# Learned estimates of DFT results for known or invented materials (not first-principles results)

Task: estimate the ML-r²SCAN+rVV10 result for amorphous Ga67Pt28Nb5 oxide (remark: a learned potential made the glass).
Answer: mean bond length 1.945 Å

Q: What does ML-r2SCAN give for Hf2ZrCo (space group Cmcm)?
A: The largest spin moment within a sphere is 0.81 μB.